Machine-learning estimates, not calculations

{"formula": "Ta₂Ni(110) [I4/mcm]/Na(110) [Im3̄m] stack", "xc": "ML-predicted r²SCAN+rVV10", "work of separation [J/m²]": 1.53}
{"formula": "HfS₂(0001) [P3̄m1]/Cu₂CdGeTe₄(001) [I4̄2m] stack", "xc": "ML-predicted r²SCAN+rVV10", "work of separation [J/m²]": 0.33}
{"formula": "TiSi(110) [Pnma]/NaH(100) [Fm3̄m] stack", "xc": "ML-predicted r²SCAN+rVV10", "remark": "this method failed a lab check: work of separation", "work of separation [J/m²]": 0.85}
{"formula": "ScAlCO(101̄1) [R3̄m]/In₂Ge₂O₇(010) [C2/m] stack", "xc": "ML-predicted r²SCAN+rVV10", "work of separation [J/m²]": 2.44}